amorphous 37.6Al2O3-33.3Sc2O3-29.1SiO2 (mol%) was studied in ML-r2SCAN with HSE06's shift (remark: a learned potential made the glass; this method failed a lab check), where its optical constant n at 633 nm equals 1.804.
Within ML-HSE, Co(CrO4)F (space group C2/c) is found to have a refractive index (RI) of 2.19.
Zn2TiO4 (space group Pbam) was studied in ML-r²SCAN, where its c-axis electron effective mass equals 0.83 m0.
Within ML-r2SCAN+U, RuReSe4 (space group C2/m, #12) is found to have a real part of the dielectric function at 633 nm of 12.9.